These calculated values have been blurred a little, so none is exact

Q: What does approximate HSE06 hybrid DFT give for a Ga-on-As antisite in zinc-blende GaAs?
A: The transition level above valence band (0/-1) is 0.05 eV.